Properties predicted by machine learning (not first-principles results):

With ML-r2SCAN, we obtain for Sr4Mn3CoIr6Ru2N8 [P1] a LSPR quality factor −ε′/ε″ (λ = 633 nm) of 0.07.